Rough figures, taken from calculations and perturbed at random

{"compound": "monoclinic HfO2", "space_group": "P21/c", "system": "nearest-neighbor pair of a F_i interstitial and Sn at a Hf site", "method": "approximate HSE06", "remark": "Sn_Hf–F_i(+1) can rearrange into a lower defect; Sn_Hf–F_i(+1) is lower with its parts further apart; Sn_Hf–F_i can rearrange into a lower defect", "(+1/0) level measured from the valence band maximum [eV]": 0.58}
{"compound": "α-Al2O3", "system": "Si on the Al sublattice directly beside La at a site normally held by Al", "method": "approximate HSE06", "+1/-1 thermodynamic level (from VBM) [eV]": 6.84}